Learned estimates of DFT results (not calculations)

With ML-r²SCAN, we obtain for K2TeAs4N6O5 (space group Pnnm) a band strength A of the most intense IR absorption of 2763 km/mol.
Calculations on HfN3TaZn (space group R3m) with ML-r²SCAN yield a band strength A of the most intense IR absorption of 2770 km/mol.
With ML-r²SCAN, we obtain for BeH2Te2 (space group P2_12_12_1) a band strength A of the most intense IR absorption of 468 km/mol.
Calculations on Ca3Ga2O6 (space group P2_1/c) with ML-r²SCAN yield a band strength A of the most intense IR absorption of 713 km/mol.
With ML-r2SCAN+rVV10 and r2SCAN, we obtain for F2O6S2W (space group P2_1/c) a band strength A of the most intense IR absorption of 2309 km/mol.
With ML-r2SCAN+U and HSE06, we obtain for ZnMg9O10 (space group P-1) a band strength A of the most intense IR absorption of 2882 km/mol.
Calculations on NiO2Rb2 (space group I4/mmm) with ML-r2SCAN+U+rVV10 and HSE06 yield a band strength A of the most intense IR absorption of 806 km/mol.
Calculations on Zn3InLaO6 (space group R3m) with ML-r²SCAN yield a band strength A of the most intense IR absorption of 1983 km/mol.
Calculations on HoNaS2 (space group R-3m) with ML-r²SCAN yield a band strength A of the most intense IR absorption of 1099 km/mol.
Calculations on MgZn2Se3 (space group Imm2) with ML-r2SCAN+rVV10 and r2SCAN yield a band strength A of the most intense IR absorption of 284 km/mol.
With ML-r2SCAN+U and HSE06, we obtain for ClFeMn2O6 (space group R3) a band strength A of the most intense IR absorption of 3483 km/mol.
Calculations on LiGaSe2 (space group I-42d) with ML-r2SCAN+rVV10 and r2SCAN yield a band strength A of the most intense IR absorption of 347 km/mol.